the NbN(100)–1L-h-BN interface was studied in ML-r2SCAN+rVV10, where its unrelaxed work of separation equals 0.5 J/m².
A neutral O vacancy in LiMgVO4 (I-4) (O-rich) was studied in ML-r2SCAN+U, where its defect formation energy equals 5.5 eV.